{"formula": "CuBS₂", "sg": "R3c, No. 161", "xc": "ML-DFT (r2SCAN)", "static dielectric constant": 7.0}
{"formula": "Cr4Sn5SiO18", "sg": "P1", "xc": "ML-HSEsol", "static dielectric constant": 12.1}
{"formula": "Sc3InO6", "sg": "R3", "xc": "ML-DFT (r2SCAN)", "static dielectric constant": 16.2}
{"formula": "InAsSe₃", "sg": "Pnma, No. 62", "xc": "ML-r2SCAN and r2SCAN+rVV10", "static dielectric constant": 24.1}
{"formula": "ThB2O5", "sg": "P21/c", "xc": "ML-r2SCAN+U, with HSE06's ε∞", "static dielectric constant": 13.6}
{"formula": "AuSnSbTe₃", "sg": "Pm, No. 6", "xc": "ML-r2SCAN+rVV10", "static dielectric constant": 97}
{"formula": "AgCd2AlSe4", "sg": "I-42m", "xc": "ML-r2SCAN and r2SCAN+rVV10", "static dielectric constant": 9.2}
{"formula": "K2Si(IO3)6", "sg": "R-3", "xc": "ML-DFT (r2SCAN)", "static dielectric constant": 12.1}
{"formula": "UO₃ (uranyl oxide)", "sg": "P2/c, No. 13", "xc": "ML-DFT (r2SCAN)", "static dielectric constant": 18.2}
{"formula": "FrH3PO3F", "sg": "P21/c", "xc": "ML-r2SCAN and r2SCAN+rVV10", "static dielectric constant": 5.44}
{"formula": "Al₆In₃Ga₂P₃N₈", "sg": "Cmc2₁, No. 36", "xc": "ML-r2SCANh", "static dielectric constant": 9.9}
{"formula": "Sr₂AlRuO₆", "sg": "Fm3̄m, No. 225", "xc": "ML-r2SCAN and HSE06", "static dielectric constant": 23.1}
{"formula": "KAgMoSeO₆", "sg": "P2₁/c, No. 14", "xc": "ML-DFT (r2SCAN)", "static dielectric constant": 9.6}
{"formula": "Sr₃Ta₂O₅N₂", "sg": "Cmc2₁, No. 36", "xc": "ML-r2SCANh", "static dielectric constant": 43.8}
{"formula": "Cs2Fe2PbMo6O24", "sg": "P-1", "xc": "ML-r2SCAN+U, with HSE06's ε∞", "static dielectric constant": 9.4}
{"formula": "LaY₃Te₃SeO₂", "sg": "P2₁/c, No. 14", "xc": "ML-DFT (r2SCAN)", "static dielectric constant": 19.2}
{"formula": "SrLa4ON4", "sg": "I4/m", "xc": "ML-r2SCAN, with HSE06's ε∞", "static dielectric constant": 112}
{"formula": "ZrVO₄", "sg": "C2/m, No. 12", "xc": "ML-r2SCAN+U and HSE06", "static dielectric constant": 15.9}
{"formula": "Yb2Ge2O7", "sg": "Fd-3m", "xc": "ML-r2SCAN and HSE06", "static dielectric constant": 15.1}
{"formula": "Al8O7Cl8", "sg": "P-1", "xc": "ML-PBE0", "static dielectric constant": 7.1}
{"formula": "SrNb₂O₆ (strontium metaniobate)", "sg": "Pbam, No. 55", "xc": "ML-DFT (r2SCAN)", "static dielectric constant": 59.1}
{"formula": "MgBe₂S₃", "sg": "Cc, No. 9", "xc": "ML-r2SCAN+rVV10", "static dielectric constant": 7.2}
{"formula": "AuSc3O6", "sg": "P-1", "xc": "ML-r2SCANh", "static dielectric constant": 16.7}
{"formula": "HgNiF₆", "sg": "R3̄, No. 148", "xc": "ML-r2SCAN+U and HSE06", "static dielectric constant": 6.8}